Machine-learning estimates, not calculations

[ML-HSE06] aluminum nitride (AlN), La(Al)-Ni(i) pair (remark: shallow levels aren't counted): trap depth E_c − E_t (0/−) = 0.23 eV
[surrogate HSE06] monoclinic zirconium dioxide, migration of the Pt interstitial, singly positive: migration barrier = 2.87 eV
[ML-predicted HSE06] cubic scandia (Ia-3), Ta(Sc)-Te(O) pair (remark: shallow levels aren't counted): trap level E_t − E_v (+/0) = 4.5 eV
[ML-predicted HSE06] 4H-silicon carbide, V(C)-Mn(i) pair (remark: shallow levels aren't counted): trap level E_t − E_v (2+/+) = 0.8 eV
[surrogate r²SCAN] ZnTe (F-43m), S migration by the interstitial mechanism, zinc-blende, charge 0: migration barrier = 0.58 eV
[ML-predicted HSE06] silicon (Si), Cu(i)-Li(i) pair: pairing energy (energy released on pairing) for (Cu(i)-Li(i))^{•} formed from Cu(i)^{×} + Li(i)^{•} = 0.2 eV
[ML-HSE06] monoclinic IGZO (InGaZnO4) (P2/m), Ti(Ga)-V(Zn) pair, alloy in an ordered configuration (remark: shallow levels aren't counted): trap level E_t − E_v (2+/+) = 0.69 eV
[ML-estimated HSE06] corundum (aluminum oxide), In(Al)-H(i) pair: pairing energy (energy released on pairing) for (In(Al)-H(i))^{•} formed from In(Al)^{×} + H(i)^{•} = 0.15 eV
[estimated r²SCAN] magnesium oxide (MgO), migration of the Co interstitial, triply positive: migration barrier = 0.93 eV
[surrogate r²SCAN] zinc oxide (ZnO), Ti–vacancy pair moving on the Zn sublattice, net charge 0: migration barrier = 1.4 eV
[ML-estimated HSE06] 2H-WS2 (P63/mmc), In on W's site next to N on S's site (remark: shallow levels aren't counted): trap level E_t − E_v (−/2−) = 0.65 eV
[surrogate HSE06] ceria (CeO2) (Fm-3m), Cu on Ce's site next to interstitial Cr: pairing energy (energy released on pairing) for (Cu(Ce)-Cr(i))^{•••} formed from Cu(Ce)′ + Cr(i)^{••••} = 2.24 eV